Values estimated by a neural network for materials that may not exist (not first-principles results)

Crystal, Symmetry, Method, me* [m₀]
Sr8Hf3Sb4O24, "I4/mmm, no. 139", ML-DFT (r2SCAN), 0.46
C26H34N2O4, "P1, no. 1", ML-r²SCAN+rVV10, 6.3
Ni3FeGaTcO8, "R3m, no. 160", ML-r²SCAN+U, 8.6
Eu2SiS4, P21/m, ML-r²SCAN+rVV10, 0.69